Estimates from a network trained on simulations (not simulated directly).

At the ML-r2SCAN+rVV10 level, the (13-3) surface of Ga3AsP2 (Cc) shows a surface energy of 1.00 J/m2. At the ML-DFT (r2SCAN) level, Sr₈Be₃CdPo₄O₂₄ (C2, monoclinic) shows a hole mass of 3.9 m_e. At the ML-DFT (r2SCAN) level, the (101̄1) surface of TiTa₃O₆ (R3̄, rhombohedral) shows an ionization energy of 4.46 eV. At the ML-RPBE level, the (107) surface of Ni₇As₂Te (I4/mmm, tetragonal) shows an adsorption energy of H by RPBE of -0.44 eV. According to ML-DFT (r2SCAN), Hf(CN₂)₂ (hafnium carbodiimide) (Pbcn, orthorhombic) has an electronic permittivity by r2SCAN of 4.07. According to ML-DFT (r2SCAN), Ti2NiAl3 (P4/mmm) has an energy of formation of -0.51 eV/atom. At the ML-r2SCAN+rVV10 level, Cu3Au(111) on NiGe(210) (MnP structure) (remark: this method failed a lab check) shows a work of separation of 2.42 J/m². According to ML-r2SCAN+rVV10, the (001) surface of Ag3AuSeS (P-1) has a surface energy of 0.45 J/m2. According to ML-DFT (r2SCAN), the (010) surface of Ta₂WAu (Cmmm, orthorhombic) has a surface energy of 2.27 J/m2. According to ML-RPBE, the (30-32) surface of Mg8Cr2CS6 (P-6) has an adsorption energy of S by RPBE of -1.85 eV. According to ML-DFT (r2SCAN), Al as a dilute alloying solute in Hf (hafnium) (P6₃/mmc, hexagonal) has a heat of solution from its element of -0.63 eV. At the ML-r2SCAN and r2SCAN+rVV10 level, ordered W₀.₅Mo₀.₅Se₀.₅S₁.₅ (P3m1, trigonal) shows a static permittivity of 11.6. According to ML-HSE06+SOC, In0.125Ga0.875As/Hg0.3125Zn0.6875Se on InP(001) (remark: this method failed a lab check) has a hole barrier from the first layer into the second of 0.64 eV. According to ML-r2SCAN+rVV10, amorphous 47SiO₂-32TiO₂-21ZrO₂ (mol%) (remark: a learned potential made the glass) has a density of 3.31 g/cm³. At the ML model of the study of adsorption in HSE06+D4 (starting from r2SCAN's structures) level, the (111) surface of NiBe₂ (Fd3̄m, cubic) shows an adsorption energy of F by HSE06+D4 of -2.13 eV. At the ML-r2SCAN+U level, Sn(VO)₂(PO₄)₂ (P2₁/c, monoclinic) shows a mean electron mass of 9.8 m_e.